Learned estimates of DFT results for real and hypothetical materials (not first-principles results):

Pb8Fe8S21 (C2/c) / ML-r²SCAN+U / effective mass of holes: 4.6 m_e
C7H12O2 (P2_1, no. 4) / ML-r²SCAN+rVV10 / effective mass of holes: 10.1 m_e
BaRaNdNbO6 (P-4, no. 81) / ML-r2SCAN / effective mass of holes: 3.13 m_e
LiTl3Zr2S6 (C2/m, no. 12) / ML-r2SCAN / effective mass of holes: 0.39 m_e
Mn(OH)F (P-3m1, no. 164) / ML-r²SCAN+U / effective mass of holes: 8.6 m_e
C8H12ClNa (P-1, no. 2) / ML-r²SCAN+rVV10 / effective mass of holes: 7.5 m_e
RbSbO(OH)4 (P-1, no. 2) / ML-r²SCAN, averaged at 300 K, over all directions / average effective mass of holes: 16.7 m_e
Ag2CdGeSe4 (I-4) / ML-r²SCAN+rVV10 / effective mass of holes: 0.75 m_e